Q: What does ML-r2SCAN+rVV10 give for Ag₂PTeSe₄ (P1, no. 1)?
A: The minimum Drude plasma frequency over polarization directions is 0.53 eV.

Task: estimate the ML-r²SCAN result for ZrPt₅In₄ (P4/mmm, no. 123).
Answer: minimum Drude plasma frequency over polarization directions 4.35 eV